The following values are all machine-learning estimates of the named functional's results, rather than calculations or measurements. Some random noise has been added.

ML-predicted r2SCAN meta-GGA puts the interfacial dopant segregation energy for lithium at an interstitial site at the plane of contact between PtGe2 and Ge(001) (remark: an idealized interface) at about -0.7 eV.
The ML-predicted r2SCAN meta-GGA interfacial segregation energy (energy at the preferred interface site, taking the semiconductor interior as zero) for an interface between Sc0.8Y0.2O1.5 and Si(001) containing one iron atom in an interstitial position (remark: an idealized interface; a learned potential made the glass) is about -0.30 eV.
Our ML-predicted r2SCAN meta-GGA estimate of the best-site segregation energy for interstitial nickel in the interfacial region of Lu/Si(110) (remark: an idealized interface) is about -1.9 eV.
The ML-predicted r2SCAN meta-GGA number for the segregation energy (dopant energy at the best interface site minus that inside the semiconductor) of the YZn (relaxed from COD 1541248)/Si(001) heterointerface hosting chromium at an interstitial site (remark: an idealized interface) is about -2.2 eV.
Modelling the ZrNi3/Si(001) heterointerface hosting a single gallium atom replacing Si (remark: an idealized interface) with ML-predicted r2SCAN meta-GGA, one finds that the segregation energy (energy change on moving the dopant from inside the semiconductor to its most stable interface site) is -1.0 eV.
